Machine-learning estimates, not calculations

Calculations on LaNi2(110) on a V2C(010) substrate with ML-estimated r2SCAN+rVV10 yield a W_sep of 3.7 J m⁻².
With ML-estimated r2SCAN+rVV10, we obtain for InGaSb2(112) [zincblende (110)] on a SrMg2N2(0001) substrate a W_sep of 0.5 J m⁻².
Calculations on Pnma CoB(210) on Pnma LaScO3(100) with ML-estimated r2SCAN+rVV10 (remark: this method failed a lab check: work of separation) yield a W_sep of 1.44 J m⁻².
Calculations on P63/mmc Hf(0001) on R-3c GaBO3(10-14) with ML-estimated r2SCAN+rVV10 (remark: this method failed a lab check: work of separation) yield a W_sep of 2.75 J m⁻².
Calculations on NiO(100) on a BaSe(100) substrate with ML-estimated r2SCAN+rVV10 yield a W_sep of 0.63 J m⁻².
With ML-estimated r2SCAN+rVV10, we obtain for Bi2S3(100) on a CaF2(110) substrate a W_sep of 0.33 J m⁻².
With ML-estimated r2SCAN+rVV10, we obtain for ThO2(111) on a trigonal La2O3(01-11) substrate a W_sep of 1.49 J m⁻².
Calculations on ScAl3(111) on a Co2FeAl(110) substrate with ML-estimated r2SCAN+rVV10 yield a W_sep of 3.45 J m⁻².
With ML-estimated r2SCAN+rVV10, we obtain for Fe(100) on an Au2O3(110) substrate (remark: this method failed a lab check: work of separation) a W_sep of 4.62 J m⁻².
Calculations on Na(110) on a SrHfO3(010) substrate with ML-estimated r2SCAN+rVV10 (remark: this method failed a lab check: work of separation) yield a W_sep of 0.75 J m⁻².
Calculations on P6/mmm SrPd5(10-10) on P-6m2 WN(0001) with ML-estimated r2SCAN+rVV10 yield a W_sep of 4.41 J m⁻².
With ML-estimated r2SCAN+rVV10, we obtain for monoclinic MoTe2(001) on a NbIr3(110) substrate a W_sep of 2.02 J m⁻².